Surrogate-model predictions

The K interstitial as a nearest neighbour of the Mg-on-B substitution in h-BN was studied in ML-predicted HSE06 (remark: shallow levels aren't counted), where its transition level for +1/0 relative to the VBM equals 1.17 eV.
Within ML-estimated HSE06, an interstitial Cr atom with interstitial N as its nearest neighbour in c-Si (remark: shallow levels aren't counted) is found to have a +1/0 level below the conduction band minimum of 0.72 eV.
Within ML-predicted HSE06, a nearest-neighbor pair of an extra, interstitial chlorine atom and an extra, interstitial chlorine atom in wurtzite AlN (P63mc) is found to have a binding energy (positive if they attract) (between neutral defects) of 1.49 eV.
Within ML-estimated r2SCAN, vacancy-mediated Cd diffusion in Al2O3 (R-3c) (corundum, on Al's site, paired with a vacancy of Al, charge -3) is found to have an activation energy for migration of 2.52 eV.
Pd interstitial in charge state 0 in anatase TiO2 was studied in ML-predicted HSE06, where its long-range migration barrier equals 0.93 eV.
Within ML-predicted HSE06, the Be_Hf substitutional defect immediately neighbouring substitutional Al on the Hf site in m-HfO2 is found to have a neutral binding energy of 1.5 eV.
A missing O atom paired with an extra, interstitial K atom in monoclinic ZrO2 (P21/c) was studied in ML-HSE06, where its binding energy of the neutral pair equals 1.12 eV.
In on Si's site next to a vacancy of Si in 4H-SiC (P63mc) was studied in estimated HSE06, where its binding energy for In_Si(-1) + v_Si(-2) → In_Si–v_Si(-3) equals -0.57 eV.
Within ML-estimated HSE06, a single Lu atom replacing Ga in the first coordination shell of an extra Ga atom between lattice sites in wurtzite GaN (remark: shallow levels aren't counted) is found to have a thermodynamic charge transition level (+3/+1) from the valence band of 2.31 eV.
Ca on the Mo site paired with a Li_i interstitial in molybdenite (MoS2) (P63/mmc) was studied in ML-predicted HSE06, where its charge-neutral pair binding energy equals 1.88 eV.
Within ML-HSE06, the Ca_Zn substitutional defect as a nearest neighbour of the Nb_Zn substitutional defect in InGaZnO4 (P2/m) (an ordered alloy) (remark: shallow levels aren't counted) is found to have a depth of the +3/+2 level below the CBM of 0.81 eV.
F at an interstitial site and a vacancy left by a missing Ga atom side by side in zinc-blende GaAs (F-43m) was studied in estimated HSE06 (remark: shallow levels aren't counted), where its transition level for -1/-2 relative to the VBM equals 0.57 eV.
Within ML-HSE06, the S_Se-Sn_Zn complex in zinc-blende ZnSe (remark: shallow levels aren't counted) is found to have a ε(+2/0) referenced to the valence band edge of 1.48 eV.
Within ML-HSE06, C substituting for Zn paired with substitutional Mg on the Zn sublattice in wurtzite ZnO is found to have a fixed-charge binding energy for C_Zn(0) + Mg_Zn(0) → C_Zn–Mg_Zn(0) of 0.24 eV.
Se migration by the interstitial mechanism in SiO2 (P3221) (α-quartz, charge +1) was studied in ML-predicted r2SCAN, where its migration enthalpy equals 0.55 eV.
A nearest-neighbor pair of a vacant indium site and nitrogen replacing a phosphorus atom in zinc-blende InP was studied in surrogate HSE06, where its binding energy with the Fermi level at the conduction band's bottom equals 0.36 eV.
Within estimated HSE06, W on In's site next to interstitial Li in bixbyite In2O3 (Ia-3) is found to have a charge-neutral pair binding energy of -0.61 eV.
Within estimated r2SCAN, interstitial Ta diffusion in CdTe (F-43m) (zinc-blende, charge +2) is found to have a kinetic barrier to long-range diffusion of 1.18 eV.
Se on F's site next to Si on F's site in cubic CaF2 was studied in surrogate HSE06, where its binding energy (positive if they attract) (Se_F(+1) + Si_F(+5) → Se_F–Si_F(+6)) equals 0.7 eV.
The Al_Si-P_Si complex in zinc-blende SiGe (an ordered alloy) was studied in ML-estimated HSE06, where its complex binding energy with E_F at the conduction band's bottom equals 0.31 eV.
Within surrogate HSE06, Na at a Si site paired with a P atom occupying a Si site in hafnon, HfSiO4 is found to have a binding energy associated with Na_Si(+1) + P_Si(+1) → Na_Si–P_Si(+2) of 0.11 eV.
The -2 state of S_i in GeO2 (α-quartz) was studied in ML-estimated r2SCAN, where its migration barrier equals 0.48 eV.
A complex of boron substituting for gallium and substitutional indium on the gallium sublattice in β-Ga2O3 (C2/m) was studied in ML-predicted HSE06 (remark: shallow levels aren't counted), where its +1/0 thermodynamic level (from VBM) equals 0.59 eV.
Hf interstitial in the +4 charge state in bixbyite Sc2O3 was studied in ML-predicted HSE06, where its migration barrier equals 2.37 eV.
The nearest-neighbour configuration of the Ba_Sn substitutional defect and Mo on the Sn sublattice in rutile SnO2 was studied in ML-HSE06, where its complex binding energy, Ba_Sn(0) + Mo_Sn(+2) → Ba_Sn–Mo_Sn(+2) equals 0.72 eV.
The La_Zr substitutional defect and the Li interstitial on neighbouring sites in zircon (ZrSiO4) was studied in ML-predicted HSE06, where its stabilization energy of the pair in La_Zr(0) + Li_i(+1) → La_Zr–Li_i(+1) equals 0.19 eV.
Within ML-predicted HSE06, the P_Si-Fe_i complex in beta-Si3N4 is found to have an energy gain upon P_Si(-3) + Fe_i(0) → P_Si–Fe_i(-3) of 1.88 eV.
The 1NN complex of the Sn-on-Ge substitution with interstitial C in α-Ge was studied in ML-predicted HSE06, where its binding energy (Fermi level at mid-gap) equals 0.22 eV.
The Al_Zr-Te_O complex in HfZrO4 (Pc) (an ordered alloy) was studied in ML-predicted HSE06 (remark: shallow levels aren't counted), where its transition level below conduction band (+3/+1) equals 3.81 eV.
The nearest-neighbour pair of a single H interstitial and a single As atom replacing Zn in zinc-blende ZnTe was studied in estimated HSE06, where its pair binding energy at total charge 0 equals 1.23 eV.
Within ML-predicted HSE06, the Bi_C-F_i complex in diamond (C) is found to have a binding energy (positive if they attract) (Bi_C(-1) + F_i(-1) → Bi_C–F_i(-2)) of -0.02 eV.
Within ML-HSE06, the Si_O substitutional defect paired with a single W atom replacing Al at nearest-neighbour distance in rhombohedral LaAlO3 is found to have a neutral complex dissociation energy of 2.87 eV.